Machine-learning estimates, not calculations

{"formula": "fluorite-type NiSi2", "case": "Pd_Si with a neighbouring V_Si", "xc": "ML-estimated r2SCAN", "energy barrier for diffusion (excluding formation) [eV]": 1.85}
{"formula": "SiO2", "sg": "P3221", "case": "interstitial selenium diffusion, α-quartz, charge +1", "xc": "ML-estimated r2SCAN", "migration barrier [eV]": 0.62}
{"formula": "GaN", "sg": "P63mc", "case": "Nb migration by the interstitial mechanism, wurtzite, charge +3", "xc": "ML-r2SCAN", "migration energy [eV]": 1.65}
{"formula": "TiO2", "case": "interstitially diffusing Fe in the +3 charge state, rutile", "xc": "estimated HSE06", "migration enthalpy [eV]": 1.36}
{"formula": "Pt", "sg": "Fm-3m", "case": "Cr_Pt–V_Pt pair, fcc", "xc": "ML-predicted r2SCAN", "migration enthalpy [eV]": 1.27}
{"formula": "ZnTe", "sg": "F-43m", "case": "W_int [+2], zinc-blende", "xc": "ML-predicted r2SCAN", "long-range migration barrier [eV]": 1.18}
{"formula": "ZrO2", "sg": "P42/nmc", "case": "migration of interstitial N, tetragonal, charge +1", "xc": "ML-predicted r2SCAN", "energy barrier for diffusion (excluding formation) [eV]": 1.3}
{"formula": "Si", "sg": "Fd-3m", "case": "substitutional Ta on the Si sublattice diffusing with a Si vacancy in the -2 charge state, diamond-cubic", "xc": "estimated r2SCAN", "kinetic barrier to long-range diffusion [eV]": 2.04}
{"formula": "SnO", "sg": "P4/nmm", "case": "mobile interstitial Co in charge state +1, tetragonal", "xc": "surrogate HSE06", "diffusion barrier [eV]": 0.74}
{"formula": "GeO2", "case": "Br(i) with charge +1, rutile", "xc": "ML-estimated r2SCAN", "migration barrier [eV]": 0.62}
{"formula": "CdTe", "sg": "F-43m", "case": "Hf on the Cd site paired with a Cd vacancy in the -1 charge state, zinc-blende", "xc": "ML-r2SCAN", "diffusion barrier [eV]": 1.41}
{"formula": "NiSi", "sg": "Pnma", "case": "Cu_Si + V_Si complex, orthorhombic", "xc": "ML-predicted r2SCAN", "kinetic barrier to long-range diffusion [eV]": 1.66}
{"formula": "rock-salt TaC", "case": "Mn_C–V_C complex", "xc": "estimated r2SCAN", "activation energy for migration [eV]": 4.28}
{"formula": "GaSb", "sg": "F-43m", "case": "Cd_Ga–V_Ga complex with charge -2, zinc-blende", "xc": "ML-estimated r2SCAN", "activation energy for migration [eV]": 1.78}
{"formula": "TiC", "sg": "Fm-3m", "case": "Cl migration by the vacancy mechanism, rock-salt, on Ti's site, paired with a vacancy of Ti", "xc": "surrogate r2SCAN", "activation energy for migration [eV]": 4.84}
{"formula": "Y2O3", "sg": "Ia-3", "case": "mobile interstitial B with charge +3, bixbyite", "xc": "ML-predicted r2SCAN", "activation energy for migration [eV]": 2}